Estimates from a network trained on simulations for real and hypothetical materials (not calculations):

ML-r2SCAN predicts that the (112) surface plane of HfTa$_2$Nb in Immm has an E$_{ads}$(O) from r2SCAN of -3.04 eV. ML-BEEF-vdW, on RPBE's structures gives the (01$\bar{1}$2) surface plane of Fe$_2$O$_3$ in R$\bar{3}$c an energy of adsorption E$_{ad}$ of hydrogen at the BEEF-vdW level of -0.45 eV. an ML model of the study of adsorption in HSE06 (starting from r2SCAN's structures) gives the (100) surface plane of monazite-type LaVO$_4$ a hydrogen adsorption energy calculated with the HSE06 hybrid functional of 0.18 eV. ML-RPBE gives the (010) surface plane of Sc$_2$Ni$_3$Ga$_5$ in Cmc2$_1$ a CO adsorption energy using the revised PBE functional of Hammer, Hansen and Nørskov of -1.19 eV. ML-RPBE predicts that the (114) surface of Tc2MnB in Cmcm has an adsorption energy of atomic nitrogen at the GGA-RPBE level of -1.25 eV. ML-RPBE predicts that the (110) surface plane of Ta$_7$Te$_6$ in P$\bar{1}$ has a CO adsorption energy using the revised PBE functional of Hammer, Hansen and Nørskov of -1.05 eV. ML-BEEF-vdW, on RPBE's structures gives the (01$\bar{1}$8) surface plane of Fe$_2$Cu$_2$Zn$_3$Sn in R$\bar{3}$m an energy of adsorption E$_{ad}$ of oxygen at the BEEF-vdW level of -0.31 eV. an ML model of the study of adsorption in HSE06 (starting from r2SCAN's structures) predicts that the (101) surface plane of Fe$_2$Co$_5$Ir in I4/mmm has a hydrogen adsorption energy calculated with the HSE06 hybrid functional of -0.71 eV. ML-RPBE predicts that the (10$\bar{1}$0) surface plane of PdTe in P6$_3$/mmc has an adsorption energy of atomic sulfur at the GGA-RPBE level of 0.49 eV. ML-RPBE gives the (110) surface plane of Ag$_2$Ti$_6$O$_{13}$ in C2/m an adsorption energy of atomic hydrogen at the GGA-RPBE level of 0.22 eV. ML-RPBE gives the (001) surface plane of SiW$_2$Te$_4$ in C2/m a CO adsorption energy using the revised PBE functional of Hammer, Hansen and Nørskov of -0.42 eV. ML-RPBE gives the (010) surface plane of Fe$_2$SbTe$_3$ in Pc a CH$_3$ adsorption energy using the revised PBE functional of Hammer, Hansen and Nørskov of 0.91 eV. an ML model of the study of adsorption in HSE06 (starting from r2SCAN's structures) gives the (110) surface plane of chalcopyrite MgGeAs$_2$ a CO adsorption energy (HSE06) of -0.52 eV. an ML model of the study of adsorption in HSE06+D4 (starting from r2SCAN+rVV10's structures) predicts that the (10$\bar{1}$4) surface plane of Si$_3$Te$_4$ in R$\bar{3}$m has a HSE06+D4 adsorption energy of sulfur of -0.48 eV. an ML model of the study of adsorption in HSE06+D4 (starting from r2SCAN's structures) gives the (110) surface plane of As$_2$NiPt in Pmmm an E$_{ads}$ of CO (HSE06+D4) of -1.12 eV. an ML model of the study of adsorption in HSE06 (starting from r2SCAN's structures) gives the (20$\bar{1}$) surface plane of ordered Hf$_{0.875}$Ti$_{0.125}$AlPt$_3$ in C2/m an oxygen adsorption energy calculated with the HSE06 hybrid functional of -0.80 eV.